Rough figures, taken from calculations and perturbed at random.

For the bulk-to-interface segregation energy ΔE_seg (In0.25Ga0.75As bulk reference) for Ga- or In-site Mg at the In0.25Ga0.75As-on-GaAs(001) interface (1.56×10¹⁴ cm⁻²), the approximate r2SCAN value is about 0.04 eV.
For Ga- or In-site Mg at the In0.5Ga0.5As-on-InP(001) interface (0.72×10¹⁴ cm⁻²), the bulk-to-interface segregation energy ΔE_seg (In0.5Ga0.5As bulk reference) at the approximate r2SCAN level of theory is about 0.07 eV.
The approximate r2SCAN functional places the bulk-to-interface segregation energy ΔE_seg (Si0.75Ge0.25 bulk reference) for B in place of Ge or Si at the interface of Si0.75Ge0.25 on Si(110) (0.6×10¹⁴ per cm²) (remark: the alloy is an ordered stand-in) at -0.03 eV.
At the approximate r2SCAN level, the bulk-to-interface segregation energy ΔE_seg (Si0.5Ge0.5 bulk reference) for Sb in place of Ge or Si at the interface of Si0.5Ge0.5 on Si(001) (1.69×10¹⁴ per cm²) (remark: the alloy is an ordered stand-in) is -0.04 eV.
Method: approximate r2SCAN; property: bulk-to-interface segregation energy ΔE_seg (In0.5Ga0.5P bulk reference); structure: sulfur substituted for phosphorus at the interface of In0.5Al0.5P grown on In0.5Ga0.5P(001) (0.78×10¹⁴ cm⁻²); value: about 0.0 eV.
Result for an interfacial Bi_Ge or Bi_Si defect in the Si0.75Ge0.25/Si(110) heterostructure (0.6×10¹⁴ cm⁻²) (remark: the alloy is an ordered stand-in), approximate r2SCAN level, segregation energy from bulk Si: -0.10 eV.
Property: segregation energy from bulk Si; system: an interfacial N_Ge or N_Si defect in the Si0.75Ge0.25/Si(001) heterostructure (1.69×10¹⁴ cm⁻²) (remark: another sort of site lies lower; the alloy is an ordered stand-in; a nearly equal site gives another shift); approximate r2SCAN value: -0.1 eV.
The table lists the approximate r2SCAN bulk-to-interface segregation energy ΔE_seg (AlN bulk reference) for Sn in place of Al or Ga at the interface of AlN on GaN(0001) (2.85×10¹⁴ per cm²) as about -0.28 eV.
Evaluating the segregation energy from bulk Si for In in place of Ge or Si at the interface of Si on Si0.75Ge0.25(001) (0.83×10¹⁴ per cm²) (remark: the alloy is an ordered stand-in) with approximate r2SCAN gives about -0.1 eV.
According to approximate r2SCAN, the bulk-to-interface segregation energy ΔE_seg (In0.5Al0.5As bulk reference) for iron incorporated on aluminum, gallium or indium sites at the interface between In0.5Al0.5As and the In0.5Ga0.5As(001) substrate (1.44×10¹⁴ cm⁻²) equals about -0.1 eV.
Using approximate r2SCAN, we find that the bulk-to-interface segregation energy ΔE_seg (GaP bulk reference) for interstitial O at the GaP/Si(001) interface (0.84×10¹⁴ cm⁻²) is about -1.69 eV.
The approximate HSE06 segregation energy from bulk Si for interstitial Cl at the Si0.5Ge0.5/Si(001) interface (1.69×10¹⁴ cm⁻²) (remark: the alloy is an ordered stand-in) is about -0.05 eV.
